Task: estimate the ML-r²SCAN+rVV10 result for monolayer MoSi2N4 on NiTe2.
Answer: work per unit area to rigidly separate the interface 0.29 J m-2

Q: What does ML-HSE06 on a learned potential's paths give for Va_{O} migration in monoclinic Bi₄Cs₂O₁₁ (#12) (ion charge: -2, path: the easiest)?
A: The activation barrier for hopping is 0.89 eV.